Estimates, from a fitted model

Columns: ML-estimated melting temperature T_m [K]; ML-estimated thermal expansion coefficient α [ppm/K]; ML-estimated volume per atom [Å³ per atom]
Sc4Nb2O11, 2370 7.5 11.56
Lu2ZnSe2O5, 1555 11.2 14.98
Ti3Co, 1449 10.0 15.25
CaAu13, 1319 15.4 17.84
K3FeI6, 699 32.1 40.8
K3LaH6, 957 23.7 18.80
CdCo (Pm-3m, No. 221), 1172 15.9 15.83
IrBr4, 506 29.0 28.5
CsGe2, 924 24.6 33.1
Gd3V8P6Bi3, 1667 11.6 17.74
LiHfSn, 1575 13.2 19.14
RuTb2O4, 2090 7.6 13.11
K11La3SnCl24, 882 31.5 30.8
Rh2C2, 1669 7.9 10.34
KIn2IO7, 1384 14.3 14.63
Y0.2Nd0.8, 1244 12.6 33.5
TmSc, 1655 10.7 27.3
In3NdO6, 2155 9.1 13.51
GdSc2 (P63/mmc, No. 194), 1568 10.3 27.3
Br4Mo, 592 25.4 28.6
CsNbGeS5 (P-1, No. 2), 1126 20.1 26.4
Co0.999K0.001I, 934 24.5 25.3
Zr3I3N5, 1370 12.8 21.6
KNa2P, 943 34.1 24.9
Na0.96Ca0.04Tl, 601 39.5 26.8
Ca3Ce3Al11Ga5, 1417 14.3 21.3
BaN, 1139 18.4 25.2
WPb3O6, 1209 17.8 16.69
ScPt2, 2149 9.8 16.64
PrHg2, 1311 18.9 24.8
H4BrC, 267 35.8 12.05
ScTl9Te6, 916 20.2 31.8